Estimated by a model fitted to DFT

We ran ML-r2SCAN+rVV10 on the Co(110) [Fm-3m]/YbIn(110) [Pm-3m] interface and found that its work of separation is 2.43 J/m².

When Au(111) on Ti2N(101) (anti-rutile structure) is calculated with ML-r2SCAN+rVV10 (remark: this method has passed no lab check, and failed one on pairs that react), the work of separation is 3.04 J/m².

We ran ML-r2SCAN+rVV10 on the Ti(10-11) [P6₃/mmc]/Ir₂P(100) [Fm-3m] interface and found that its work of separation is 7.47 J/m².

When the Er(0001) [P6₃/mmc]/W₂B(211) [I4/mcm] interface is calculated with ML-r2SCAN+rVV10, the work of separation is 3.95 J/m².

When the Ag₃Sn(100) [Pmmn]/PtSi(100) [Pnma] interface is calculated with ML-r2SCAN+rVV10, the work of separation is 2.21 J/m².

When the SrN₂O₆(110) [Pa-3]/AlSb(110) [F-43m] interface is calculated with ML-r2SCAN+rVV10, the work of separation is 0.53 J/m².

We ran ML-r2SCAN+rVV10 on Pm-3m Ba3SnO(100) on P63/mcm Ta5N6(10-10) and found that its work of separation is 2.81 J/m².

When the PrMg₂(111) [Fd-3m]/ErMg(110) [Pm-3m] interface is calculated with ML-r2SCAN+rVV10, the work of separation is 1.88 J/m².

We ran ML-r2SCAN+rVV10 on the TaN(100) [Fm-3m]/CdS(11-20) [P6₃mc] interface (remark: this method failed a lab check: work of separation) and found that its work of separation is 1.09 J/m².

We ran ML-r2SCAN+rVV10 on the MnGa(001) [P4/mmm]/PtSi(101) [Pnma] interface and found that its work of separation is 3.52 J/m².

We ran ML-r2SCAN+rVV10 on the NbSe₂(0001) [P6₃/mmc]/CaCl₂(010) [Pnnm] interface (remark: this method failed a lab check: work of separation) and found that its work of separation is 0.19 J/m².

We ran ML-r2SCAN+rVV10 on I4/mmm Gd2BiO2(001) on Pm-3m TlCl(100) (remark: this method failed a lab check: work of separation) and found that its work of separation is 0.96 J/m².

We ran ML-r2SCAN+rVV10 on the Cu(111) [Fm-3m]/ScAl₃(100) [Pm-3m] interface and found that its work of separation is 3.15 J/m².

When the Ti₆Ge₅(110) [Ibam]/TiH₂(101) [I4/mmm] interface is calculated with ML-r2SCAN+rVV10, the work of separation is 2.53 J/m².

When Fm-3m BaF2(111) on Fm-3m SrCl2(111) is calculated with ML-r2SCAN+rVV10, the work of separation is 0.37 J/m².

We ran ML-r2SCAN+rVV10 on I-42m Cu2ZnSiTe4(110) on Pa-3 PtAs2(110) and found that its work of separation is 0.96 J/m².

We ran ML-r2SCAN+rVV10 on F-43m ZnSe(100) on P-43m Cu3TaS4(110) and found that its work of separation is 0.62 J/m².

We ran ML-r2SCAN+rVV10 on the ThNi₂(10-10) [P6/mmm]/LaMg₃(110) [Fm-3m] interface and found that its work of separation is 3.14 J/m².

We ran ML-r2SCAN+rVV10 on the MgSiAs₂(101) [I-42d]/AgAlO₂(10-10) [P6₃/mmc] interface and found that its work of separation is 1.17 J/m².

When the Pt₃Sn(111)/Al-terminated Ti₂AlC(0001) (211 MAX structure) interface is calculated with ML-r2SCAN+rVV10 (remark: this method has passed no lab check, and failed one on pairs that react), the work of separation is 3.76 J/m².

We ran ML-r2SCAN+rVV10 on P63mc MoN(10-10) on R3m ZrCl2(0001) (remark: this method failed a lab check: work of separation) and found that its work of separation is 0.37 J/m².

We ran ML-r2SCAN+rVV10 on the CoGe₂(111) [Cmce]/Hf₅Ge₃(10-10) [P6₃/mcm] interface and found that its work of separation is 3.42 J/m².

We ran ML-r2SCAN+rVV10 on the RuAl(111) [Pm-3m]/VTc(100) [Pm-3m] interface and found that its work of separation is 5.87 J/m².

We ran ML-r2SCAN+rVV10 on the MoP(0001) [P-6m2]/ScPt₃(110) [Pm-3m] interface and found that its work of separation is 4.94 J/m².